{"formula": "Pd2As/diamond(110) contact", "xc": "ML-r2SCAN with HSE06 band edges", "remark": "this method failed a lab check", "n-type Schottky barrier height [eV]": 4.0}